Approximate values: calculated results with some random noise added.

Next is the cubic PbSe(110)/tetragonal Ga2AsP(112) [zincblende (110)] interface, where approximate r2SCAN+rVV10 with HSE06 band edges puts the valence offset (film less substrate) at -0.3 eV.
If you need the valence offset (film less substrate) for the cubic Rb2TeCl6(110)/tetragonal CuAlS2(110) interface, approximate r2SCAN+rVV10 with HSE06 band edges gives about -2.1 eV.
System: the monoclinic PbTi3O7(101)/hexagonal LaBr3(10-10) interface; functional: approximate r2SCAN+rVV10 with HSE06 band edges; valence offset (film less substrate): -0.9 eV.
Note that the approximate r2SCAN+rVV10 with HSE06 band edges valence offset (film less substrate) for Fd-3m Bi2Sn2O7(110) on Fm-3m PbS(110) is -3.01 eV.
When the orthorhombic P2O5(100)/orthorhombic BaTiO3(010) interface is treated with approximate r2SCAN+rVV10 with HSE06 band edges, the valence offset (film less substrate) is about -2.1 eV.
What does approximate r2SCAN+rVV10 with HSE06 band edges give for the valence offset (film less substrate) of the trigonal BaMg2P2(10-11)/hexagonal SrTa4O11(11-22) interface? 3.28 eV.
Note on the orthorhombic ThSe2(001)/monoclinic ZrMo2O8(20-1) interface: valence offset (film less substrate) with approximate r2SCAN+rVV10 with HSE06 band edges is 4.1 eV.
The approximate r2SCAN+rVV10 with HSE06 band edges functional places the valence offset (film less substrate) for the trigonal Te(10-10)/monoclinic SrBi2O4(100) interface at about 0.90 eV.
The valence offset (film less substrate) obtained with approximate r2SCAN+rVV10 with HSE06 band edges for Pn-3m Ag2O(110) on P63/mmc SrCuAs(10-12) is -0.5 eV.
Going by approximate r2SCAN+rVV10 with HSE06 band edges, the valence offset (film less substrate) for the orthorhombic Ca2Ge(011)/cubic AlSb(110) interface should be about 0.35 eV.
